Learned estimates of DFT results for known or invented materials

InGa$_7$Ge$_8$Se$_{24}$ in P$\bar{3}$ by ML-r²SCAN + spin-orbit coupling => spin-splitting coefficient α for conduction electrons 0.0000 eV Å
C3H3IO2 in Cmce by ML-r²SCAN + spin-orbit coupling => spin-splitting coefficient α for conduction electrons 0.0000 eV Å
Cs$_2$SiBr$_6$ in Fm$\bar{3}$m by ML-r²SCAN + spin-orbit coupling => spin-splitting coefficient α for conduction electrons 0.0000 eV Å
FrAgSr$_2$Br$_6$ in R3 by ML-r²SCAN + spin-orbit coupling => spin-splitting coefficient α for conduction electrons 0.0567 eV Å
RbLi2F2Cl in Cmcm by ML-r²SCAN + spin-orbit coupling => spin-splitting coefficient α for conduction electrons 0.0000 eV Å
Na$_2$HPtSO$_5$F$_3$ in P$\bar{6}$m2 by ML-r²SCAN + spin-orbit coupling => spin-splitting coefficient α for conduction electrons 0.0655 eV Å
Ag$_2$Ba$_2$SrAl$_4$F$_{20}$ in P2$_1$/c by ML-r²SCAN + spin-orbit coupling => spin-splitting coefficient α for conduction electrons 0.0000 eV Å
K$_2$TeBr$_4$ in I4/mmm by ML-r²SCAN + spin-orbit coupling => spin-splitting coefficient α for conduction electrons 0.0000 eV Å
Zn4Ta2O9 in C2/c by ML-r²SCAN + spin-orbit coupling => spin-splitting coefficient α for conduction electrons 0.0000 eV Å
CaGa$_2$O$_4$ in Fd$\bar{3}$m by ML-r²SCAN + spin-orbit coupling => spin-splitting coefficient α for conduction electrons 0.0000 eV Å
SrMoN3 in C2/m by ML-r²SCAN + spin-orbit coupling => spin-splitting coefficient α for conduction electrons 0.0000 eV Å
RbLiGaSiAs$_7$ in P$\bar{1}$ by ML-r²SCAN + spin-orbit coupling => spin-splitting coefficient α for conduction electrons 0.0000 eV Å
KAsS2 in P21/c by ML-r²SCAN + spin-orbit coupling => spin-splitting coefficient α for conduction electrons 0.0000 eV Å
Na$_3$Nb$_3$O$_6$(BO$_3$)$_2$ in P31m by ML-r²SCAN + spin-orbit coupling => spin-splitting coefficient α for conduction electrons 0.0543 eV Å
NdTa3O9 in P21/m by ML-r²SCAN + spin-orbit coupling => spin-splitting coefficient α for conduction electrons 0.0000 eV Å
MgHgS2 in R3m by ML-r²SCAN + spin-orbit coupling => spin-splitting coefficient α for conduction electrons 0.1584 eV Å
Cs$_2$TeSe$_2$Bi in C2/m by ML-r²SCAN + spin-orbit coupling => spin-splitting coefficient α for conduction electrons 0.0000 eV Å
MgB7 in Imma by ML-r²SCAN + spin-orbit coupling => spin-splitting coefficient α for conduction electrons 0.0000 eV Å
MgGaAlSnAs$_4$ in I$\bar{4}$ by ML-r²SCAN + spin-orbit coupling => spin-splitting coefficient α for conduction electrons 0.0832 eV Å
MgSnSe$_2$ in P3m1 by ML-r²SCAN + spin-orbit coupling => spin-splitting coefficient α for conduction electrons 0.7390 eV Å
(C$_{12}$H$_{14}$N$_2$)Cl$_2$ in P$\bar{1}$ by ML-r²SCAN + spin-orbit coupling => spin-splitting coefficient α for conduction electrons 0.0000 eV Å
PbY$_2$Se$_2$S$_2$ in R$\bar{3}$m by ML-r²SCAN + spin-orbit coupling => spin-splitting coefficient α for conduction electrons 0.0000 eV Å
TlGeS$_3$ in P2$_1$/c by ML-r²SCAN + spin-orbit coupling => spin-splitting coefficient α for conduction electrons 0.0000 eV Å
CrSi$_8$As$_7$S$_8$ in P1 by ML-r²SCAN + spin-orbit coupling => spin-splitting coefficient α for conduction electrons 0.1124 eV Å